Machine-learning estimates, not calculations

Crystal; Theory; Remark; Work of separation [J/m²]
NbC(100) deposited on tetragonal BaTiO₃(100); ML-estimated r2SCAN+rVV10; this method failed a lab check: work of separation; 1.3
Ga₂O₃(010) (β-gallia structure) covered by Hf(0001); ML-estimated r2SCAN+rVV10; this method failed a lab check: a work of adhesion's change between two substrates; 4.3
NiTe₂(0001) deposited on NaF(100); ML-estimated r2SCAN+rVV10; this method failed a lab check: work of separation; 0.2
Co₂MnGe(100) deposited on NaInSe₂(101̄4); ML-estimated r2SCAN+rVV10; this method failed a lab check: work of separation; 1.9
tetragonal GeO₂(100) deposited on RbLuSe₂(101̄4); ML-estimated r2SCAN+rVV10; -; 0.6
SiO₂(100) [P4₁2₁2] deposited on PrN(100); ML-estimated r2SCAN+rVV10; -; 2.2
Ni₂Si(001) deposited on Zn₂PN₃(100); ML-estimated r2SCAN+rVV10; this method failed a lab check: work of separation; 1.8
LaSn₃(110) deposited on CuInS₂(110); ML-estimated r2SCAN+rVV10; this method failed a lab check: work of separation; 1.1
NiAl(110) deposited on CaHBr(001); ML-estimated r2SCAN+rVV10; this method failed a lab check: work of separation; 0.2
R-3m Bi3Se4(0001) on P63/mmc PtSb(10-10); ML-estimated r2SCAN+rVV10; -; 0.3
Pr₂O₂Se(0001) deposited on NaErS₂(0001); ML-estimated r2SCAN+rVV10; -; 0.6
R-3m HgIn(10-14) on Pm-3m SmRh(100); ML-estimated r2SCAN+rVV10; -; 2.7